| compound | symmetry | system | method | remark | result |
|---|---|---|---|---|---|
| CrCoAu6 | P-6m2 | - | ML-r2SCAN | - | imaginary dielectric function ε2 (interband only) at 5 eV 5.95 |
| CaCr₃O(VO₄)₃ | P2₁/m | - | ML-r2SCAN+U shifted to the HSE06 gap | - | direct contribution to the absorption coefficient at 589 nm 0.0 per μm |
| Rb₄Al₂AsPS₆ | P-1 | - | ML-r2SCAN+rVV10 | - | E_ZPE 37.0 meV/atom |
| Pt2Te3 on AlGaN2(0001) | - | - | ML-r2SCAN with HSE06 band edges | this method failed a lab check | hole barrier height 3.12 eV |
| CoAl₃O₆ | R-3 | - | ML-r2SCAN shifted to the HSE06 gap | - | long-wavelength Δn 0.0165 |
| Sr6LaRh(BO3)6 | R-3 | - | ML-r2SCAN | - | isochoric specific heat capacity (298 K) 0.487 J g⁻¹ K⁻¹ |
| Ti₄C₂Se | Cmcm | - | ML-r2SCAN | - | elastic stiffness constant C12 124 GPa |
| Sr₂TmNbO₆ | I4/m | (100)-oriented surface | ML-r2SCAN | - | direction-averaged surface stress (tensile positive) 0.43 N/m |
| a-Si₂₁.₄Y₉.₆La₂.₅Al₂.₁O₆₄.₃ | - | - | ML-r2SCAN with HSE06's shift | a learned potential made the glass; this method failed a lab check | index of refraction at 633 nm 1.679 |
| TaIr7 | Fm-3m | - | ML-r2SCAN | - | largest local moment 0.304 μB |
| SrBi₆O₄(PO₄)₄ | P-1 | Sm substituting for Sr, optimal growth conditions for forming the defect | ML-r2SCAN with HSE06 band edges | further charges may be stable | formation energy in the 0 charge state with the Fermi level at the valence band maximum 1.16 eV |
| NbMnRh14 | P4/mmm | - | ML-r2SCAN | - | net magnetization 0.035 T |
| CsPt₃In₂Ga₂ | P4mm | - | ML-r2SCAN+rVV10 | - | bulk modulus −V(∂P/∂V) 39 GPa |
| RaZr2Ag2N2O11 | Cm | - | ML-r2SCAN | - | predicted volume deformation potential of the band gap aV 2.15 eV |
| Ba₅Dy₆ThPdO₁₈ | P-3m1 | - | ML-r2SCAN | 4f levels left out | predicted hydrostatic deformation potential of the lowest direct gap (dE/d ln V) -2.33 eV |
| chalcopyrite-type zinc tin antimonide | - | C substituting for Sb | ML-HSE06 | further charges may be stable | acceptor level (−/0) below Ec 0.53 eV |